Properties predicted by machine learning (not first-principles results):

ML-r2SCAN with HSE06 band edges gives a promethium substitutional on bismuth (Pm_{Bi}) in BiO6TeY (No. 149) (in the growth that favours it most) (remark: further charges may be stable) a defect formation energy with E_F halfway between the VBM and CBM of 0.03 eV.
ML-r2SCAN+rVV10 predicts that AlGeSrZn2(001) (No. 107) has a work function Φ of 2.75 eV.
ML-DFT-r2SCAN gives AlIrSc(131) (No. 63) a surface formation energy of 1.70 J m-2.
ML-r2SCAN with HSE06 band edges predicts that interstitial hydrogen (H_{i}) in As2CaGa2 (No. 166) (in the growth that favours it most) (remark: further charges may be stable) has a defect formation energy with E_F halfway between the VBM and CBM of 1.23 eV.